Be impurity in Cu at T = 850 K | ML-r2SCAN meta-GGA | free energy of segregation to grain boundaries: -0.40 eV
Li in Pd at 700 K | ML-r2SCAN meta-GGA | free energy of segregation to grain boundaries: -0.01 eV